{"compound": "a-Te65Sb22Ge13", "method": "ML-r²SCAN with HSE06's shift", "remark": "a learned potential made the glass; this method failed a lab check", "predicted Tauc gap [eV]": 0.57}
{"compound": "a-WO3-ZrO2-ZnO-Bi2O3 (17.9 mol% ZrO2, 11.6 mol% ZnO and 5.3 mol% Bi2O3, balance WO3)", "method": "ML-r²SCAN with HSE06's shift", "remark": "a learned potential made the glass; this method failed a lab check", "predicted Tauc gap [eV]": 4.09}
{"compound": "amorphous Zr78Bi22 oxide", "method": "ML-r²SCAN with HSE06's shift", "remark": "a learned potential made the glass; this method failed a lab check", "predicted Tauc gap [eV]": 4.13}
{"compound": "a-Zn0.7Sc0.3OxNy (N/(N+O) = 0.17)", "method": "ML-r²SCAN with HSE06's shift", "remark": "a learned potential made the glass; this method failed a lab check", "predicted Tauc gap [eV]": 2.84}
{"compound": "amorphous Al88Ba12 oxide", "method": "ML-r²SCAN with HSE06's shift", "remark": "a learned potential made the glass; this method failed a lab check", "predicted Tauc gap [eV]": 5.65}
{"compound": "a-SnO2-ZnO-B2O3-SiO2 (29.8 mol% ZnO, 10.6 mol% SiO2 and 6.4 mol% B2O3, balance SnO2)", "method": "ML-r²SCAN with HSE06's shift", "remark": "a learned potential made the glass; this method failed a lab check", "predicted Tauc gap [eV]": 2.73}
{"compound": "a-Te58As28Ga14", "method": "ML-r²SCAN with HSE06's shift", "remark": "a learned potential made the glass; this method failed a lab check", "predicted Tauc gap [eV]": 0.75}
{"compound": "a-HfO2-SiO2-CaO (34 mol% SiO2 and 9 mol% CaO, balance HfO2)", "method": "ML-r²SCAN with HSE06's shift", "remark": "a learned potential made the glass; this method failed a lab check", "predicted Tauc gap [eV]": 5.85}